Q: What does ML-HSE06 give for rhombohedral C6PF15 (R-3, #148)?
A: The estimated electronic band gap is 6.86 eV.

Task: estimate the ML-HSE06 result for tetragonal ZnGa3Ge2As5 (P-42c, #112).
Answer: estimated electronic band gap 0.72 eV

Q: What does ML-HSE06 give for triclinic NiIr(BO3)2 (P-1, #2)?
A: The estimated electronic band gap is 1.60 eV.

Q: What does ML-HSE06 give for monoclinic Na4ZrS4 (sodium zirconium sulfide) (P2_1, #4)?
A: The estimated electronic band gap is 3.95 eV.

Q: What does ML-GW (G₀W₀@r2SCAN) give for monoclinic Ba5CaO6 (barium calcium oxide) (C2/m, #12)?
A: The estimated electronic band gap is 3.94 eV.

Q: What does ML-GW (G₀W₀@HSE06) give for monoclinic Na4YTi2Pt6I12Cl15 (C2/m, #12)?
A: The estimated electronic band gap is 2.67 eV.

Task: estimate the ML-HSE06 result for triclinic HfF3·7H2O (P-1, #2).
Answer: estimated electronic band gap 5.75 eV

Task: estimate the ML-HSE06 result for rhombohedral Cs3GaS3 (cesium gallium sulfide) (R-3c, #167).
Answer: estimated electronic band gap 3.67 eV

Task: estimate the ML model of an optimally tuned hybrid with spin-orbit coupling result for cubic BTe (F-43m, #216).
Answer: estimated electronic band gap 1.95 eV

Task: estimate the ML-HSE06 result for monoclinic YScTiGa2Au14 (C2/m, #12).
Answer: estimated electronic band gap 0.00 eV

Q: What does an ML model of an optimally tuned hybrid with spin-orbit coupling give for ScGaSb2 (P-4m2)?
A: The estimated electronic band gap is 0.80 eV.

Task: estimate the ML-HSE06 result for hexagonal Re3OsN (rhenium osmium nitride) (P6_3mc, #186).
Answer: estimated electronic band gap 0.00 eV

Task: estimate the ML-HSE06 result for trigonal HoAgSeS (P3m1, #156) (remark: 4f levels left out).
Answer: estimated electronic band gap 2.60 eV

Q: What does ML-HSE06 give for orthorhombic RaNa2ThP2O9 (Pnma, #62)?
A: The estimated electronic band gap is 6.64 eV.

Q: What does ML-DD-r2SCANH with spin-orbit coupling give for monoclinic Ga6CoTe10 (gallium cobalt telluride) (C2, #5)?
A: The estimated electronic band gap is 1.34 eV.

Q: What does ML-HSE06 give for triclinic YNb3O6 (yttrium niobium oxide) (P-1, #2)?
A: The estimated electronic band gap is 0.92 eV.